Estimates, from a fitted model

Columns: ML-estimated highest zone-center phonon frequency [cm⁻¹]; ML-estimated thermal conductivity κ [W/(cm K)]; ML-estimated tensile modulus [GPa]; ML-estimated energy of formation [eV/at.]
Ga$_{5}$Sb$_{3}$, 215, 0.16, 72, -0.13
AgClMn<sub>3</sub>O<sub>12</sub>Sr<sub>2</sub>, 942, 0.015, 88, -1.91
BiVS$_{3}$, 371, 0.011, 73, -0.70
YBi$_{2}$Br$_{0.85}$Cl$_{0.15}$O$_{4}$, 547, 0.016, 92, -2.14
Gd$_{3}$B$_{6}$H$_{8}$C$_{10}$N$_{8}$, 3184, 0.036, 62, -0.62
Ba$_{2}$Ga$_{5}$Sb$_{5}$, 215, 0.017, 59, -0.57
Mg$_{2}$As$_{0.26}$P$_{1.74}$O$_{7}$, 1224, 0.037, 159, -2.81
cubic ZrZnF$_{6}$, 652, 0.033, 86, -3.51